Machine-learning estimates for known or invented materials:

trigonal NaCaCeF6 (P3) | ML-r²SCAN+U | valence-band hole effective mass 48 m0
orthorhombic La3Al3Si2P6Se27 (P222) | ML-r²SCAN+rVV10 | valence-band hole effective mass 2.89 m0
BeGeIP (Cc) | ML-HSE06 with spin-orbit coupling where it matters, averaged at 300 K, over all directions | average effective mass of holes with the HSE06 hybrid functional 0.38 m0
monoclinic C6H8CaCl2N2 (P21/m) | ML-r²SCAN+rVV10 | valence-band hole effective mass 3.9 m0
C36H22F10 (P-1) | ML-r²SCAN+rVV10 | valence-band hole effective mass 7.7 m0
tetragonal PbTiO3 (I4/m) | ML-DFT (r2SCAN) | valence-band hole effective mass 1.47 m0
Zn2MnCr3O8 (C2/m) | ML-r²SCAN+U | valence-band hole effective mass 3.3 m0
GeAl2O5 (C2/c) | ML-DFT (r2SCAN) | valence-band hole effective mass 2.65 m0
Sc2AlN3 (Imm2) | ML-DFT (r2SCAN) | valence-band hole effective mass 0.72 m0
tetragonal Rb2TaSBr5 (I4mm) | ML-r²SCAN+rVV10 | valence-band hole effective mass 1.54 m0
tetragonal Rb2ZnGeTe4 (I-42m) | ML-r²SCAN+rVV10 | valence-band hole effective mass 0.80 m0
triclinic KIrHCl6 (P1) | ML-r²SCAN+rVV10 | valence-band hole effective mass 4.9 m0
RbHgAsCl6 (C2) | ML-r²SCAN+rVV10 | valence-band hole effective mass 9.8 m0
Ca2Hg2Ge3SeO9 (P-1) | ML-DFT (r2SCAN) | valence-band hole effective mass 2.64 m0
monoclinic CsRbMnCl4 (P21/m) | ML-r²SCAN+U+rVV10 | valence-band hole effective mass 3.6 m0
RaWO4 (I41/a) | ML-DFT (r2SCAN) | valence-band hole effective mass 5.0 m0
orthorhombic Cs12In4I3BrF12 (Iba2) | ML-r²SCAN+rVV10 | valence-band hole effective mass 1.59 m0
TlPd2S3 (P-3m1) | ML-DFT (r2SCAN) | valence-band hole effective mass 0.67 m0
triclinic LiCu3F7 (P-1) | ML-DFT (r2SCAN) | valence-band hole effective mass 16.4 m0
ScIn7N8 (Cm) | ML-DFT (r2SCAN) | valence-band hole effective mass 1.49 m0
monoclinic PbMn2Br6 (C2/m) | ML-r²SCAN+U+rVV10 | valence-band hole effective mass 1.90 m0
monoclinic KBiBr5 (C2/c) | ML-r²SCAN+rVV10 | valence-band hole effective mass 3.4 m0
monoclinic Cs3InSe3 (P21/c) | ML-r²SCAN+rVV10 | valence-band hole effective mass 7.9 m0
PbYNbO5 (C2/m) | ML-DFT (r2SCAN) | valence-band hole effective mass 1.33 m0